Estimates for ideal, clean interfaces

compound  method  remark  work of separation [J/m²]
orthorhombic Zr3AlN(010)/CsCl-type TlCl(110)  ML-r²SCAN+rVV10  this method failed a lab check: work of separation  1.7
TiN(001)/Ti2N(111) (anti-rutile type)  ML-r²SCAN+rVV10  this method has passed no lab check, and failed one on pairs that react  2.5
scheelite CaWO4(001)/monoclinic HfS3(001)  ML-r²SCAN+rVV10  -  0.3
I41/amd YSi2(001) on I41/amd TiO2(112)  ML-r²SCAN+rVV10  this method failed a lab check: work of separation  0.8
hexagonal TaS2(0001)/α-Ge3N4(10-10)  ML-r²SCAN+rVV10  this method failed a lab check: work of separation  0.6
AgMg(110) on PdCoO2(01−12) (delafossite structure)  ML-r²SCAN+rVV10  this method has passed no lab check, and failed one on pairs that react  2.1
cubic Fe(110)/orthorhombic Bi2O2S(021)  ML-r²SCAN+rVV10  this method failed a lab check: work of separation  1.7
orthorhombic Ta3S2(010)/cubic Cu3TaS4(110)  ML-r²SCAN+rVV10  this method failed a lab check: work of separation  0.7
tetragonal NbAs(101)/tetragonal CdSnAs2(100)  ML-r²SCAN+rVV10  this method failed a lab check: work of separation  1.7
orthorhombic PbCl2(001)/trigonal TiS2(0001)  ML-r²SCAN+rVV10  -  0.3
hexagonal Mg(0001)/rhombohedral KPrS2(10-14)  ML-r²SCAN+rVV10  this method failed a lab check: work of separation  0.4
L12 CuAu3(111)/hexagonal Pd2Ge(11-21)  ML-r²SCAN+rVV10  -  2.4